Surrogate-model predictions

## LiGa (111)/hexagonal C (0001) stack
ML-estimated r2SCAN+rVV10 results
work per unit area to separate the interface into two free surfaces: 0.47 J/m^2

## Sm (0001)/InS (101) stack
ML-estimated r2SCAN+rVV10 results
remark: this method failed a lab check: work of separation
work per unit area to separate the interface into two free surfaces: 2.29 J/m^2

## Pd2Si (10-10)/hexagonal Co (10-11) stack
ML-estimated r2SCAN+rVV10 results
work per unit area to separate the interface into two free surfaces: 3.61 J/m^2

## Nd (0001)/Nb3B2 (110) stack
ML-estimated r2SCAN+rVV10 results
work per unit area to separate the interface into two free surfaces: 3.31 J/m^2

## Hf (10-11)/BaZrO3 (110) stack
ML-estimated r2SCAN+rVV10 results
remark: this method failed a lab check: work of separation
work per unit area to separate the interface into two free surfaces: 2.23 J/m^2

## Bi2OS2 (001)/Sr2NBr (0001) stack
ML-estimated r2SCAN+rVV10 results
work per unit area to separate the interface into two free surfaces: 0.22 J/m^2

## Pm (0001)/PtSe2 (0001) stack
ML-estimated r2SCAN+rVV10 results
work per unit area to separate the interface into two free surfaces: 2.51 J/m^2

## Ti2AlC (0001)/BaO (100) stack
ML-estimated r2SCAN+rVV10 results
remark: this method failed a lab check: work of separation
work per unit area to separate the interface into two free surfaces: 1.36 J/m^2

## Ti3O (10-10)/TiO2 (101) (I41/amd) stack
ML-estimated r2SCAN+rVV10 results
remark: this method failed a lab check: work of separation
work per unit area to separate the interface into two free surfaces: 2.62 J/m^2

## Ti2GaC (0001)/TiAl3 (001) stack
ML-estimated r2SCAN+rVV10 results
work per unit area to separate the interface into two free surfaces: 4.53 J/m^2

## PaAs2 (001)/BaZnOS (010) stack
ML-estimated r2SCAN+rVV10 results
remark: this method failed a lab check: work of separation
work per unit area to separate the interface into two free surfaces: 0.78 J/m^2

## film of La (111) on OsO2 (110) (rutile structure)
ML-estimated r2SCAN+rVV10 results
remark: this method has passed no lab check, and failed one on pairs that react
reversible work per unit area to separate the interface into two free surfaces: 4.44 J/m^2